the Zr5Al3C(0001)/ZnO(0001)A contact was studied in ML-r2SCAN+rVV10 with HSE06 band edges (remark: this method failed a lab check), where its n-type SBH equals -0.04 eV.
A V_{S}^{×} center in Sn2GeBi8S17 in P-3m1, No. 164 (sulfur chemical potential at its upper limit) was studied in ML-r2SCAN+rVV10, where its formation enthalpy equals 1.15 eV.
Within an ML model of a learned potential, amorphous Ga30Sb36Si34 is found to have a density (d) of 4.82 g/cm3.
Within ML-HSE06 with spin–orbit coupling, the In0.125Ga0.875As/Al0.25Ga0.75As0.875P0.125 interface grown on GaAs(001) (remark: this method failed a lab check) is found to have an Ev(first layer) - Ev(second layer) of 0.24 eV.
Within ML-r²SCAN, AlNO4 in P2/m (at 300 K) is found to have an isotopically pure lattice thermal conductivity of 13.0 W m-1 K-1.
Au2SnP in R-3m, No. 166 was studied in ML-r²SCAN, where its shear modulus G equals 23.1 GPa.
rhenium selenide sulfide (ReSeS) in P-6m2, No. 187 was studied in ML-r2SCAN+rVV10, where its formation energy from the elements equals -0.56 eV atom⁻¹.
Within ML-r2SCAN+rVV10, the (100) surface plane of Ca4LaAsTe4 in I4/m, No. 87 is found to have a surface energy per unit area of 0.55 J/m^2.
Within an ML model of a dielectric-dependent hybrid with spin–orbit coupling, SrSnO3/BaSn0.5Ti0.5O3 on PbSn0.5Ti0.5O3(001) (remark: this method failed a lab check) is found to have an Ev(first layer) - Ev(second layer) of -0.44 eV.
glassy phosphorus silicon oxynitride (Si/(P+Si) = 0.41, N/(N+O) = 0.27) was studied in ML-r2SCAN+rVV10 (remark: a learned potential made the glass), where its formation energy equals -2.07 eV atom⁻¹.
Within ML-PBEsol, Fe2Au2Hg2Cd3 in Cmmm is found to have a formation energy from the elements of 0.08 eV atom⁻¹.
Y2NiAu3 in Pmm2, No. 25 was studied in ML-r²SCAN, where its formation energy from the elements equals -0.71 eV atom⁻¹.